Machine-learning estimates (not first-principles results)

At the ML-HSE06 level, La3CuSnS7 in P63 shows an electronic permittivity of 6.4.
According to ML-r²SCAN, aluminum orthotantalate (AlTaO4) in Pnc2 has an electronic permittivity of 4.3.
According to ML-HSE06, Fr1 K1 Mo2 O10 U1 in P-1 has an electronic permittivity of 2.9.
At the ML-r2SCAN+rVV10 and PBEsol+U level, Cu2Al2TeS3 in C2 shows an electronic permittivity of 7.4.
According to ML-HSE06, Na2TiOS2 in P21/c has an electronic permittivity of 3.7.
At the ML-r²SCAN level, Bi1 Br5 C2 Cl4 in P1 shows an electronic permittivity by r2SCAN of 3.4.
At the ML-r2SCANh level, I1 Na1 O6 Pb2 in P21/c shows an electronic permittivity of 4.3.
At the ML-r²SCAN level, H9 K1 Li1 Re1 in Pnma shows an electronic permittivity of 2.9.
At the ML-r²SCAN level, calcium thorium phosphate (CaTh(PO4)2) in I-4m2 shows an electronic permittivity by r2SCAN of 3.1.
At the ML-B3LYP level, Al1 Ga1 In2 P4 in Cmm2 shows an electronic permittivity of 9.
At the ML-r2SCAN and PBEsol+U level, Ge1 O5 Sr3 in P-43m shows an electronic permittivity of 3.4.
According to ML-r²SCAN, Ag1 Br6 Er1 Li2 in C2 has an electronic permittivity of 3.5.
At the ML-HSE06 level, BaAl2GeS6 in P1 shows an electronic permittivity of 4.7.
At the ML-HSE06 level, KFeSiO4 in Pna21 shows an electronic permittivity of 2.7.
At the ML-HSE06 level, Na2 Pt1 S4 Si1 in R3 shows an electronic permittivity of 4.8.
According to ML-HSE06, Cr7 Na1 Ru3 S15 Se2 in Pna21 has an electronic permittivity of 10.
According to ML-r2SCAN+U and HSE06, Fe5 Li3 O8 in P21/m has an electronic permittivity of 5.3.
According to ML-r²SCAN, Ba3 Hf2 O14 Ra3 Ti2 in P63/m has an electronic permittivity by r2SCAN of 4.3.
At the ML-HSE06 level, Ge1 Na2 P2 in Ibam shows an electronic permittivity of 6.3.
According to ML-r²SCAN, Li1 Rb1 Se3 Ti1 in C2/c has an electronic permittivity of 6.4.
At the ML-r²SCAN level, SrBi2O4 in I41 shows an electronic permittivity of 4.5.
At the ML-r2SCAN+U and HSE06 level, Mn1 O6 Sn2 Zn1 in P1 shows an electronic permittivity of 4.1.
At the ML-r2SCAN+U and HSE06 level, Ca2 O6 Sc1 W1 in P21/c shows an electronic permittivity of 4.6.
According to ML-HSE06, Cl1 Cr1 O4 S1 in C2/c has an electronic permittivity of 3.1.